We used a machine-learned model to estimate what the named method would give for every value below; these are not calculations or measurements. Some random noise has been added.

If ML-estimated HSE06 is used for the Si-on-O substitution immediately neighbouring substitutional Cr on the In site in bixbyite In2O3 (remark: all defects neutral), the resulting pairwise binding energy is about 0.9 eV.
With the ML-estimated HSE06 functional, the pair binding energy (neutral charge states, negative if unbound) for Re on the In sublattice with one Sc atom in place of a host In atom as its nearest neighbour in zinc-blende InP works out to 0.2 eV.
Note on the Sb_Mo substitutional defect adjacent to Zr at an interstitial site in bulk 2H-MoS2: neutral-state binding energy with ML-estimated HSE06 is about 2.0 eV.
Density functional theory with ML-estimated HSE06 puts the defect-pair binding energy for one Al atom in place of a host Ga atom paired with the C interstitial at nearest-neighbour distance in zinc-blende GaP (remark: all defects neutral) at 0.2 eV.
